Surrogate-model predictions

Compound, Functional, Remark, Work of separation [J/m²]
Fm3̄m PtSn₂(110)/R3̄m Ca₂AsI(101̄4) interface, estimated r2SCAN+rVV10, this method failed a lab check: work of separation, 0.71
Fm3̄m lutetium monosulfide (100)/P6₃/mmc titanium aluminum carbide 312 (0001) interface, estimated r2SCAN+rVV10, -, 2.43
Pa3̄ copper disulfide (100)/I4/mmm VNi₃(001) interface, estimated r2SCAN+rVV10, -, 3.85
Cr(110) on Sc-ended ScB2(11−21) (aluminium diboride structure), estimated r2SCAN+rVV10, "this method has passed no lab check, and failed one on pairs that react", 2.7
P4₁2₁2 silica(100)/I4/mmm praseodymium oxytelluride (101) interface, estimated r2SCAN+rVV10, -, 2.02
Fm3̄m palladium(100)/Pm3̄n tungsten(100) interface, estimated r2SCAN+rVV10, -, 5.26
interface between titanium nitride (001) and ilmenite-structured magnesium titanate (0001), estimated r2SCAN+rVV10, this method failed a lab check: a work of adhesion's change between two substrates, 0.93
Fm-3m K2O(111) on I4/mmm Th2N2Te(101), estimated r2SCAN+rVV10, -, 1.32
I4̄2d copper aluminum ditelluride (001)/Cmce Ba₂PdF₆(100) interface, estimated r2SCAN+rVV10, -, 1.08
Pm3̄n tungsten(100)/P4/nmm bismuth oxychloride (001) interface, estimated r2SCAN+rVV10, this method failed a lab check: work of separation, 0.78
Pm3̄m TbMg(100)/Fm3̄m thulium nitride (100) interface, estimated r2SCAN+rVV10, this method failed a lab check: work of separation, 2.09
Cmcm Fe₃Al₂Si₄(021)/Fm3̄m ytterbium(100) interface, estimated r2SCAN+rVV10, -, 2.53